Approximate values: calculated results with some random noise added.

The shift of the electron barrier obtained with approximate r2SCAN (VASP, relaxed) for C for Si in plane 1 (site 1, with 1 Ti, 1 Ge and 3 Si as neighbours) at a contact of amorphous Ti0.50(Si,Ge)0.50 on Si0.5Ge0.5, sample 17 is 0.2 eV.
We report the approximate DFT (r2SCAN) vacancy formation energy for V_Pt-mediated Zr_Pt diffusion in fcc Pt (Fm-3m, cubic) as 0.69 eV.
Method: approximate hybrid DFT (HSE06); property: metastable transition level above valence band (-1/-2); structure: the (Al_Ti–Na_Sr) defect complex in antiferrodistortive SrTiO3 (remark: sensitive to the host's soft mode; the perfect host can distort, which the reference lacks); value: -0.2 eV.
Result for the Ge/Si(001) heterostructure with an interfacial Ge or Si atom replaced by Sb (incorporated dose: 1.69x10^14 at/cm2), approximate hybrid DFT (HSE06) level, segregation energy (from the interior of Si): 0.03 eV.
Approximate HSE06+SOC puts the electron barrier from the first layer into the second for In0.25Ga0.75Sb/AlSb on In0.25Ga0.75Sb(001) at about 0.63 eV.
We report the approximate hybrid DFT (HSE06) migration barrier (within the (0 0 1) plane) for P_i migration in wurtzite BeO (P63mc, hexagonal, net charge +5) (remark: In r2SCAN another form that isn't compact lies up to 0.1 eV below the one that the barrier counts from) as about 2.82 eV.
Going by approximate r2SCAN+rVV10 with HSE06 band edges, the conduction offset (film less substrate) for orthorhombic Ag2GeO3(011) with a hexagonal BeO(11-20) overlayer should be 6.76 eV.
As for the (C_N–Ge_Al) defect complex in wurtzite AlN, the binding energy (positive if they attract) (between neutral defects) with approximate hybrid DFT (HSE06) comes out at 4.73 eV.
Note that the approximate hybrid DFT (HSE06) binding energy (positive if they attract) (N_O(-1) + Ta_Sn(+1) → N_O–Ta_Sn(0)) for the (N_O–Ta_Sn) defect complex in rutile SnO2 (P42/mnm, tetragonal) is about 0.9 eV.
Next is the (O_C–V_Si) defect complex in zinc-blende SiC (remark: v_Si can rearrange into a lower defect), where approximate hybrid DFT (HSE06) puts the binding energy (positive if they attract) (between neutral defects) at about 4.94 eV.
For the electron barrier from the lower sheet into the upper of the 2D heterostructure PtSeS/PtSTe, approximate r2SCAN+rVV10 with HSE06 band edges yields about -0.5 eV.
System: the (As_Si–Sb_Si) defect complex in zinc-blende Si0.5Ge0.5 (F-43m, cubic, alloy with ordered site occupancy); functional: approximate DFT (r2SCAN); lowest energy found relative to the nearest pair (charge +2, 5.55 Å apart): 0.0 eV.
The approximate hybrid DFT (HSE06) data give the binding energy (positive if they attract) (between neutral defects) for Hf on In's site next to Zn on In's site in bixbyite In2O3 (Ia-3) as 2.58 eV.
For the InGaN (In fraction 0.1875)/InAlN (In fraction 0.25) heterojunction, strained to GaN (10−10), the electron barrier from the first layer into the second expected from approximate HSE06+SOC is about 0.59 eV.
Question: For the 2D heterostructure SnSe/BiOI (remark: unreliable, as it has next to no gap; this method failed a lab check: barrier for holes), what is the hole barrier from the lower sheet into the upper in approximate r2SCAN+rVV10 with HSE06 band edges? Answer: -2.18 eV.
The approximate hybrid DFT (HSE06) result for the binding energy (positive if they attract) (between neutral defects) of the (Al_Zn–V_O) defect complex in wurtzite ZnO is -1.3 eV.
